cubic ZrMo2O8 in P213, antisite molybdenum on the zirconium sublattice by ML-HSE06 (remark: further charges may be stable) → (0/-) level relative to the valence band maximum 3.65 eV
Fe7 Ni2 Pt22 Rh8 in P4/mmm by ML-r²SCAN → predicted bandgap 0.00 eV
Ge2 Ni3 Zr1 in C2/m, (100) face by ML-r²SCAN → ΔE_ads(CH3) at the r²SCAN level -0.04 eV
a-Sn0.69Zn0.15In0.11Ga0.05O1.77 by ML-r2SCAN+rVV10 (remark: a learned potential made the glass) → tensile modulus 123 GPa